Surrogate-model predictions

| Formula | Space group | System | Functional | Migration barrier [eV] |
|---|---|---|---|---|
| SiC | F-43m | F migration by the vacancy mechanism, 3C, on C's site, paired with a vacancy of C, charge +1 | ML-r²SCAN | 4.29 |